In place of calculations or measurements, all entries below give a machine-learned model's estimate of what the named method would yield. Some random noise has been added.

Applied to Bi(0001) in contact with Ta$_{2}$Si(101) across an interface containing manganese at a dose of 7.4e14 cm^-2 (remark: this method has passed no lab check, and failed one on pairs that react), ML-estimated r²SCAN+rVV10 gives the work of adhesion (energy per area to part the interface into relaxed surfaces, leaving the impurity where the energy is lower) as 2.1 J/m².
Question: For the RuAl(110)/IrO$_{2}$(110) junction incorporating fluorine at 0.60 monolayer coverage (remark: not checked against measurements), what is the relaxed interfacial work of separation in ML-estimated r2SCAN? Answer: 1.31 J/m².
The ML-estimated r²SCAN+rVV10 prediction for the relaxed adhesion energy (work per area to split the interface, minimized over which surface keeps the impurity) of In(101) deposited over fluorine at an areal density of 3.4 nm^-2 on SrO(001) (remark: this method failed a lab check: a work of adhesion's change between two substrates) is 1.1 J/m².
System: Hf(0001)/Hf-ended HfB$_{2}$(0001) with an amount of nitrogen equivalent to 0.57 ML between film and substrate (remark: not checked against measurements); functional: ML-estimated r2SCAN; relaxed interfacial work of separation: 4.6 J/m².
We report the ML-estimated r²SCAN+rVV10 relaxed work of separation (impurity left on the energetically preferred surface) for Co(0001) on Al-ended Ti$_{2}$AlN(0001) with 1/2 ML of fluorine where the two meet (remark: this method has passed no lab check, and failed one on pairs that react) as about 2.5 J/m².
Here the impurity-modified work of separation for the Nb(110)/HfSi(210) stack with hydrogen at 1/4 monolayer coverage between the layers (remark: not checked against measurements) is given by ML-estimated r2SCAN as 3.46 J/m².
Modelling Pt$_{3}$Sn(111) in contact with O-ended PdCoO$_{2}$(0001) across an interface containing 10.1 atoms/nm² of oxygen (remark: not checked against measurements) with ML-estimated r2SCAN, one finds that the relaxed film-substrate work of separation is 0.9 J/m².
For reference, the ML-estimated r²SCAN+rVV10 film-substrate work of separation (including relaxation, with the impurity remaining on the surface where it is more stable) for the Ni(001)-on-BiOCl(001) interface carrying 1.2e15 phosphorus atoms per square centimetre (remark: this method failed a lab check: a work of adhesion's change between two substrates) is 0.6 J/m².
Evaluating the relaxed separation work for Ba(110) deposited over a sheet density of 9.5e14 fluorine atoms per cm² on MgO(001) (remark: not checked against measurements) with ML-estimated r2SCAN gives 0.3 J/m².
For the NiAl(110)/Y-ended YB$_{2}$(0001) boundary decorated with nitrogen impurities at 9.6e14 cm⁻² (remark: not checked against measurements), the relaxed work of separation at the ML-estimated r2SCAN level of theory is about 3.61 J/m².
